# ML estimates (not calculations)

* YFe2CoO6 (I41/amd), O migration by the vacancy mechanism, charge: -2, path: the easiest: ML-r2SCAN+U on a learned potential's paths migration barrier 0.78 eV
* La3Ge6N11 (P4bm), Ge migration by the vacancy mechanism, charge: 3, path: the easiest: ML-r2SCAN on a learned potential's paths migration barrier 1.98 eV
* CaBeSn2As4 (I-4), As migration by the vacancy mechanism, charge: -3, path: the easiest: ML-r2SCAN+rVV10 on a learned potential's paths migration barrier 0.55 eV
* Y$_{2}$Hf$_{2}$O$_{7}$ (Fd$\bar{3}$m), yttrium diffusion via vacancies, ion charge: 3, path: the easiest: ML-r2SCAN on a learned potential's paths migration barrier 2.49 eV
* FrIn3 (I-4m2), In migration by the interstitial mechanism, path: the easiest: ML-HSE06 on a learned potential's paths migration barrier 0.30 eV
* ZrTi$_{3}$N$_{4}$ (Pm$\bar{3}$m), nitrogen diffusion via vacancies, path: the easiest: ML-r2SCAN on a learned potential's paths migration barrier 2.67 eV
* Sc$_{9}$Fe$_{2}$Sb$_{9}$Te$_{4}$ (R$\bar{3}$), tellurium diffusion via vacancies, path: the easiest: ML-r2SCAN on a learned potential's paths migration barrier 1.86 eV
* BiSbS$_{3}$ (Pnma), bismuth diffusion via vacancies, ion charge: 3, path: the easiest: ML-r2SCAN+rVV10 on a learned potential's paths migration barrier 1.23 eV
* Bi$_{5}$CoFe$_{4}$O$_{15}$ (P1), migration of the iron interstitial, ion charge: 3, path: the easiest: ML-HSE06 on a learned potential's paths migration barrier 1.14 eV
* VAl$_{3}$ (I4/mmm), migration of the aluminum interstitial, path: the easiest: ML-r2SCAN on a learned potential's paths migration barrier 0.95 eV
* Au$_{12}$HgSn$_{6}$ (R$\bar{3}$), gold diffusion via vacancies, path: the easiest: ML-r2SCAN on a learned potential's paths migration barrier 0.47 eV
* Ba$_{2}$Cu$_{3}$O$_{5}$ (Cmmm), migration of the oxygen interstitial, ion charge: -2, path: the easiest: ML-r2SCAN on a learned potential's paths migration barrier 1.43 eV
* Au$_{7}$Al$_{4}$S$_{10}$ (Ibam), sulfur diffusion via vacancies, path: the easiest: ML-r2SCAN+rVV10 on a learned potential's paths migration barrier 1.24 eV
* ZnSiO3 (R-3), Zn migration by the vacancy mechanism, charge: 2, path: the easiest: ML-HSE06 on a learned potential's paths migration barrier 0.49 eV
* MoCa$_{2}$O$_{6}$ (P$\bar{3}$1m), molybdenum diffusion via vacancies, ion charge: 2, path: the easiest: ML-r2SCAN on a learned potential's paths migration barrier 2.48 eV
* ZnP$_{2}$O$_{6}$ (C2/m), migration of the zinc interstitial, ion charge: 2, path: the easiest: ML-r2SCAN on a learned potential's paths migration barrier 0.91 eV
* Ba$_{7}$CdSn$_{8}$O$_{24}$ (Pm$\bar{3}$m), migration of the barium interstitial, ion charge: 2, path: the easiest: ML-HSE06 on a learned potential's paths migration barrier 0.96 eV
* Gd$_{2}$O$_{2}$Te (I4/mmm), gadolinium diffusion via vacancies, ion charge: 3, path: the easiest: ML-r2SCAN on a learned potential's paths migration barrier 2.60 eV
* AlTaO4 (P2/c), Al migration by the vacancy mechanism, charge: 3, path: the easiest: ML-HSE06 on a learned potential's paths migration barrier 2.24 eV
* CaMnBeP$_{2}$ (P2$_{1}$/c), calcium diffusion via vacancies, ion charge: 1, path: the easiest: ML-HSE06 on a learned potential's paths migration barrier 1.21 eV
* Ru$_{3}$Pt (Pm$\bar{3}$m), ruthenium diffusion via vacancies, path: the easiest: ML-r2SCAN on a learned potential's paths migration barrier 1.94 eV
* KGe2V3O9 (P63/mmc), K migration by the vacancy mechanism, charge: 2, path: the easiest: ML-HSE06 on a learned potential's paths migration barrier 1.15 eV
* Cu$_{2}$P$_{2}$O$_{7}$ (Fdd2), copper diffusion via vacancies, ion charge: 2, path: the easiest: ML-HSE06 on a learned potential's paths migration barrier 1.23 eV
* Cu$_{8}$In$_{7}$RhSe$_{8}$S$_{8}$ (C2), indium diffusion via vacancies, path: the easiest: ML-r2SCAN+rVV10 on a learned potential's paths migration barrier 1.03 eV
* Ba4ZrC3O12 (I4mm), O migration by the vacancy mechanism, charge: -2, path: the easiest: ML-r2SCAN on a learned potential's paths migration barrier 0.51 eV
* YMnInO$_{5}$ (P321), yttrium diffusion via vacancies, ion charge: 2, path: the easiest: ML-HSE06 on a learned potential's paths migration barrier 2.82 eV
* Mn$_{6}$Co$_{5}$Ga (Cmmm), cobalt diffusion via vacancies, path: the easiest: ML-r2SCAN on a learned potential's paths migration barrier 1.71 eV
* CaSc$_{2}$O$_{4}$ (C2/m), migration of the scandium interstitial, ion charge: 3, path: the easiest: ML-r2SCAN on a learned potential's paths migration barrier 1.74 eV
* SrSe (Fm-3m), Sr migration by the vacancy mechanism, charge: 2, path: the easiest: ML-r2SCAN+rVV10 on a learned potential's paths migration barrier 1.86 eV
* CoAl (Pnma), aluminum diffusion via vacancies, path: the easiest: ML-r2SCAN on a learned potential's paths migration barrier 0.84 eV
* La$_{2}$SbTe (P4/mmm), lanthanum diffusion via vacancies, path: the easiest: ML-r2SCAN+rVV10 on a learned potential's paths migration barrier 2.35 eV
* LaSc3Se6 (P21/m), La migration by the vacancy mechanism, charge: 3, path: the easiest: ML-HSE06 on a learned potential's paths migration barrier 1.44 eV